Machine-learning estimates for real and hypothetical materials (not calculations)

- tetragonal AlGaAs2(001) [zincblende (100)]/hexagonal LiO(11-20) junction: ML-r2SCAN+rVV10 with HSE06 band edges barrier height for holes going from AlGaAs2 to LiO 2.39 eV
- LaScO3/Sr0.5Ca0.5Sn0.25Ti0.75O3 heterojunction, strained to BaHf0.5Ge0.5O3 (001): an ML model of a dielectric-dependent hybrid+SOC (remark: this method failed a lab check) barrier height for holes going from LaScO3 to Sr0.5Ca0.5Sn0.25Ti0.75O3 0.00 eV
- monolayer BiOBr on In(101): ML-r2SCAN+rVV10 work of separation without relaxation 0.31 J m⁻²
- TlGaSn3Se5 (#119): ML-r2SCAN+rVV10 modulus of rigidity 17.6 GPa